Crystal  Theory  Remark  ε(0)
amorphous Zr93Al7 oxynitride with 41% N  ML-r2SCAN  a learned potential made the glass  27.7